ML estimates

Calculations on Ti6Co5Al (Cmmm) with ML-DFT-r2SCAN yield a volume magnetization μ0M of 0.367 T.

Calculations on Rh2Au2Zn15 (R-3m) with ML-DFT-r2SCAN yield a negative of the ratio of the real to the imaginary part of the permittivity at 633 nm of 0.33.